Estimates for ideal, clean interfaces

With surrogate r2SCAN+rVV10, we obtain for P-6m2 WN(0001) on Pm-3n W(110) an interface separation energy of 6.66 J m-2.
Calculations on Fm-3m Ir(111) on C2/c GdNbO4(010) with surrogate r2SCAN+rVV10 (remark: this method failed a lab check: work of separation) yield an interface separation energy of 1.04 J m-2.